# Properties predicted by machine learning for possibly hypothetical materials

According to ML-r²SCAN+U and HSE06, SrCoF4 (space group I4_1/a, tetragonal) has a static ε_r of 11.
At the ML-r2SCAN level, Zr2GeO6 (space group P4_2/nmc, tetragonal) shows a static ε_r of 23.
According to ML-r2SCAN, Eu2Re6S11 (space group P2/m, monoclinic) has a static ε_r of 15.
According to ML-r2SCAN, Sc2InF9 (space group P-1, triclinic) has a static ε_r of 6.5.
At the ML-r2SCAN level, BaZr3V2IrO14 (space group P-1, triclinic) shows a static ε_r of 17.
According to ML-r²SCAN and r²SCAN+rVV10, VCl5 (space group Pnma, orthorhombic) has a static ε_r of 9.
According to ML-r²SCAN+U and HSE06, MnTiV4O14 (space group P-3, trigonal) has a static ε_r of 18.
According to ML-r2SCAN, RbBe2AsH2 (space group Cmcm) has a static ε_r of 7.
According to ML-r²SCAN+U and HSE06, MnVO4 (space group I4_1md, tetragonal) has a static ε_r of 66.
At the ML-r²SCANh level, LaBiGa2O6 (space group Cmc21) shows a static ε_r of 33.
According to ML-r2SCAN, BaZn(SeO3)2 (space group P2_1/c, monoclinic) has a static ε_r of 9.
According to ML-r²SCAN+U and HSE06, NaTl3Fe3CuO8 (space group Cmcm) has a static ε_r of 23.
According to ML-r2SCAN, Ra4Rh2O7 (space group P2_1/c, monoclinic) has a static ε_r of 20.
According to ML-r2SCAN, Pa3NpN7 (space group Cmcm, orthorhombic) has a static ε_r of 49.
According to ML-PBEsol+U, Sr3Pa2CO10 (space group P2, monoclinic) has a static ε_r of 15.
According to ML-r2SCAN, ScGa3Si6O14 (space group P222_1, orthorhombic) has a static ε_r of 8.
According to ML-PBEsol+U, Nd2ZnO4 (space group I4/mmm, tetragonal) has a static ε_r of 41.
According to ML-r²SCAN0, Rb2KSr2Te2O8(AsO4) (space group P-1) has a static ε_r of 7.
At the ML-r2SCAN level, Mg4SiS6 (space group Cc, monoclinic) shows a static ε_r of 10.
According to ML-r²SCAN+U and HSE06, RbCs2Mn2F7 (space group I4/mmm) has a static ε_r of 8.
At the ML-r2SCAN level, Na2HgSnS4 (space group Pc, monoclinic) shows a static ε_r of 8.
At the ML-r2SCAN level, TiGa10PbSO18 (space group C2/m, monoclinic) shows a static ε_r of 19.
At the ML-r2SCAN level, Ra3La6Sb2Ir2O15 (space group Cc) shows a static ε_r of 26.
According to ML-r2SCAN, Mg31TiIrV15O72 (space group P3, trigonal) has a static ε_r of 16.
At the ML-r2SCAN level, Zn6Ge3SeO11 (space group Pm-3m, cubic) shows a static ε_r of 18.
At the ML-r²SCAN and HSE06 level, colquiriite-type LiCaCoF6 shows a static ε_r of 6.2.
According to ML-r2SCAN, Na10Ni7Al12O36 (space group C2, monoclinic) has a static ε_r of 9.
At the ML-r2SCAN level, K3La3ZrS8 (space group R-3m, rhombohedral) shows a static ε_r of 13.
According to ML-r2SCAN, Gd3LaO6 (space group Pa-3, cubic) has a static ε_r of 16.
At the ML-r2SCAN level, AlO(OH) (space group Pnma, orthorhombic) shows a static ε_r of 8.
According to ML-PBE0, RbScO2 (space group R-3m) has a static ε_r of 17.
According to ML-r2SCAN, Ag7SbO6 (space group P4_2/mmc, tetragonal) has a static ε_r of 12.